Machine-learning estimates, not calculations

compound, symmetry, system, theory, remark, result
TaC, Fm-3m, "Y_C with a neighbouring V_C, rock-salt", ML-estimated r2SCAN, -, migration barrier 4.57 eV
sinoite (Si2N2O), -, P_N-Sn_Si complex, ML-HSE06, shallow levels aren't counted, transition level above valence band (+2/+1) 0.67 eV
GaSb-I, -, Mo_Ga-H_i complex, ML-predicted HSE06, -, binding energy (positive if they attract) (Mo_Ga(+1) + H_i(-1) → Mo_Ga–H_i(0)) 0.75 eV
WSe2, -, "Cr on interstitial sites carrying total charge +1, bulk 2H", estimated HSE06, -, activation energy for migration 1.03 eV
β-Ga2O3, -, Li-on-Ga substitution next to one Ga atom in an interstitial position, ML-estimated HSE06, -, binding energy (positive if they attract) (Li_Ga(0) + Ga_i(+3) → Li_Ga–Ga_i(+3)) 2.19 eV
zinc-blende GaAs, F-43m, Be_i-H_i complex, ML-HSE06, -, neutral complex dissociation energy 2.11 eV
rhombohedral LaAlO3, R-3c, F on O's site next to interstitial Ni, ML-predicted HSE06, shallow levels aren't counted, transition level above valence band (+1/-1) 5.26 eV
tetragonal SrTiO3, -, one Re atom in place of a host Ti atom directly beside Zr at a site normally held by Ti, surrogate HSE06, -, binding energy (positive if they attract) (between neutral defects) -0.04 eV
alpha-quartz SiO2, -, substitutional N on the O site and the V_Si defect side by side, surrogate HSE06, shallow levels aren't counted, ε(-3/-5) above the valence band maximum 7.15 eV
fluorite CaF2, -, interstitial Ga atoms in charge state +3, ML-predicted r2SCAN, -, diffusion barrier 1.88 eV
θ-Al2O3, -, interstitial Mo atom carrying total charge +3, estimated HSE06, -, migration barrier 1.73 eV
ZrSiO4, I41/amd, Ge_Zr-Ge_Zr complex, surrogate HSE06, -, binding energy with pair and constituents neutral 0.12 eV